ML estimates for materials that may not exist (not first-principles results)

| Crystal | Symmetry | Theory | Remark | Result |
|---|---|---|---|---|
| PbNiOBr$_2$ | P2$_1$/c, monoclinic | ML-r²SCAN | - | electronic part of the relative permittivity (ε$_{el}$) 5.04 |
| InBi (001)/RuTe$_2$ (100) interface | - | ML-r2SCAN+rVV10 | this method failed a lab check | interfacial work of separation 0.65 J/m2 |